Machine-learning estimates, not calculations

surrogate r2SCAN+rVV10 run on R-3m Bi(01-15)/Cmce Ga(100) interface finished: work of separation per unit area = 0.78 J m⁻²
surrogate r2SCAN+rVV10 run on P4_2/nmc ZrO2(100)/R-3 MgTiO3(01-12) interface finished: work of separation per unit area = 2.16 J m⁻²
surrogate r2SCAN+rVV10 run on P6_3/mmc Ti3Al(0001)/P-3m1 Pd3P2S8(0001) interface (remark: this method failed a lab check: work of separation) finished: work of separation per unit area = 1.53 J m⁻²
surrogate r2SCAN+rVV10 run on TaN-terminated tungsten carbide-structured TaN(10−11) with a Ta(110) overlayer (remark: this method has passed no lab check, and failed one on pairs that react) finished: interface separation energy = 5.02 J m⁻²